{"compound": "Be2CuMn4", "space_group": "Cmcm", "method": "ML-r²SCAN", "resistivity at 300 K [μΩ cm]": 44.6}
{"compound": "Sn2Nb8Ge", "space_group": "C2/m, #12", "method": "ML-r²SCAN", "resistivity at 300 K [μΩ cm]": 103}
{"compound": "HfSi6", "space_group": "Pmn21, #31", "method": "ML-GGA-PBEsol", "resistivity at 300 K [μΩ cm]": 25.9}
{"compound": "Au7AgCu2Sr", "space_group": "Fd-3m, #227", "method": "ML-r²SCAN", "resistivity at 300 K [μΩ cm]": 15.3}